Properties predicted by machine learning for known or invented materials

B1 LiF(100) on cubic pyrochlore Ca2Ta2O7(100), coincidence cell 2 by ML-r²SCAN+rVV10 with HSE06 band edges -> valence band lineup (LiF measured from Ca2Ta2O7) -4.21 eV
I41/a HfGeO4(001) on Fd-3m Si(111) by ML-r²SCAN+rVV10 with HSE06 band edges -> valence band lineup (HfGeO4 measured from Si) -4.29 eV
SiC(110) [F-43m] on cubic MgTe2(110), coincidence cell 2 by ML-r²SCAN+rVV10 with HSE06 band edges -> valence band lineup (SiC measured from MgTe2) -0.85 eV
P213 OsSi(100) on Pnna GeAsSe(001), fit 2 by ML-r²SCAN+rVV10 with HSE06 band edges -> valence band lineup (OsSi measured from GeAsSe) 1.04 eV
hexagonal BaAgSb(0001) on tetragonal TeO2(101) by ML-r²SCAN+rVV10 with HSE06 band edges -> valence band lineup (BaAgSb measured from TeO2) 3.45 eV
trigonal BaMg2Sb2(0001) on α-CaF2(110) by ML-r²SCAN+rVV10 with HSE06 band edges -> valence band lineup (BaMg2Sb2 measured from CaF2) 6.62 eV
P21/c La2Si2O7(011) on P63/mmc MoSe2(0001) by ML-r²SCAN+rVV10 with HSE06 band edges -> valence band lineup (La2Si2O7 measured from MoSe2) -0.56 eV
tetragonal Cu2HgGeS4(110) on half-Heusler TaRuSb(110) by ML-r²SCAN+rVV10 with HSE06 band edges -> valence band lineup (Cu2HgGeS4 measured from TaRuSb) -0.30 eV
rhombohedral ScBO3(10-11) on cubic InP(110) by ML-r²SCAN+rVV10 with HSE06 band edges -> valence band lineup (ScBO3 measured from InP) -2.97 eV
rhombohedral Sr2NBr(0001) on palmierite-type Ba3P2O8(0001) by ML-r²SCAN+rVV10 with HSE06 band edges -> valence band lineup (Sr2NBr measured from Ba3P2O8) -0.67 eV
P-3m1 Mg3Sb2(0001) on C2/c LaNbO4(22-1) by ML-r²SCAN+rVV10 with HSE06 band edges -> valence band lineup (Mg3Sb2 measured from LaNbO4) 4.50 eV
trigonal SnS2(0001) on grossite CaAl4O7(100) by ML-r²SCAN+rVV10 with HSE06 band edges -> valence band lineup (SnS2 measured from CaAl4O7) -0.26 eV